Surrogate-model predictions

Task: estimate the ML-estimated r²SCAN+rVV10 result for Os (0001) on top of O-terminated delafossite-type PtCoO₂ (0001) (remark: this method has passed no lab check, and failed one on pairs that react).
Answer: work of separation 3.31 J/m²